# Estimates from a network trained on simulations

Crystal	Symmetry	Functional	Formation enthalpy [eV/atom]
La3Mg2Zr	P4/mmm	ML-r2SCAN	-0.02
WFeAl2Si2	Pmma	ML-r2SCAN	-0.22
Si5As6O25	P1	ML-r2SCANh	-1.92
Ca2Pt4PbSi3	P-4m2	ML-r2SCAN	-0.86
Ti5Co6Pd	Immm	ML-r2SCAN	-0.35
WPt7Si8	Pm	ML-r2SCAN	-0.60
CoBe3O	P-4m2	ML-r2SCAN	-1.00
SrCuGe2Si	I4mm	ML-r2SCAN	-0.30
InTiTe	P4/nmm	ML-r2SCAN	-0.48
HfAl2Ga2Co	I-4c2	ML-r2SCAN	-0.33
Ca3LaTi4Ge4	Amm2	ML-PBEsol	-0.56
Y4Au2Ag5	P2/m	ML-r2SCAN	-0.45
GaRhSe3	Pnma	ML-r2SCAN+rVV10	-0.60
Gd4Sn4MoC2I2Cl5	Fmmm	ML-r2SCAN	-1.25
TiNb6Mo3Ru	P4/mmm	ML-PBEsol	-0.15
TiPd3Al12	R-3	ML-r2SCAN+rVV10	-0.45